A fitted model's guesses for materials that may not exist (not calculations):

glassy Ge₀.₄₅Se₀.₃Si₀.₂₅
functional: ML-r2SCAN+rVV10
remark: a learned potential made the glass
E-modulus: 58 GPa

glassy Te₀.₈₅As₀.₁Sb₀.₀₅
functional: ML-r2SCAN+rVV10
remark: a learned potential made the glass
E-modulus: 19 GPa

amorphous Ti67Bi28Ge5 oxide
functional: ML-r2SCAN+rVV10
remark: a learned potential made the glass
E-modulus: 92 GPa

glassy Ta₀.₆₈Te₀.₃₂O₂.₃₄
functional: ML-r2SCAN+rVV10
remark: a learned potential made the glass
E-modulus: 75 GPa

glassy Si₀.₅₂Ti₀.₄₈O₂
functional: ML-r2SCAN+rVV10
remark: a learned potential made the glass
E-modulus: 71 GPa

melt-quenched amorphous Fe₀.₄₉Co₀.₃B₀.₂₁
functional: ML-DFT (r2SCAN)
remark: a learned potential made the glass; the modulus is about 15% above a fully relaxed glass's
E-modulus: 181 GPa

amorphous Ca92Fe8 oxide
functional: ML-r2SCAN+rVV10
remark: a learned potential made the glass
E-modulus: 70 GPa

glassy Hf₀.₆₃Ba₀.₁₄Si₀.₁₃Ti₀.₁O₁.₈₆
functional: ML-r2SCAN+rVV10
remark: a learned potential made the glass
E-modulus: 105 GPa

glassy Hf₀.₇₆Zr₀.₁₃Zn₀.₁₁O₁.₈₉
functional: ML-r2SCAN+rVV10
remark: a learned potential made the glass
E-modulus: 145 GPa

glassy Te₀.₄₈Sb₀.₃₂Ge₀.₂
functional: ML-r2SCAN+rVV10
remark: a learned potential made the glass
E-modulus: 24 GPa

amorphous Si43B57 at 2.244 g/cm³
functional: ML-r2SCAN+rVV10
remark: a learned potential made the glass
E-modulus: 159 GPa

melt-quenched amorphous P₀.₃₉La₀.₂₈Cu₀.₂₄Zr₀.₀₉
functional: ML-DFT (r2SCAN)
remark: a learned potential made the glass; the modulus is about 15% above a fully relaxed glass's
E-modulus: 72 GPa

amorphous Co82W10Zr8
functional: ML-DFT (r2SCAN)
remark: a learned potential made the glass; the modulus is about 15% above a fully relaxed glass's
E-modulus: 159 GPa

glassy Se₀.₄₄Ge₀.₂₈Sb₀.₂₈
functional: ML-r2SCAN+rVV10
remark: a learned potential made the glass
E-modulus: 27 GPa

glassy Zr₀.₆₆Si₀.₁₆Y₀.₁₆B₀.₀₂O₁.₉₁
functional: ML-r2SCAN+rVV10
remark: a learned potential made the glass
E-modulus: 123 GPa

glassy Ge₀.₇Si₀.₁₉Y₀.₁₁O₁.₉₅
functional: ML-r2SCAN+rVV10
remark: a learned potential made the glass
E-modulus: 57 GPa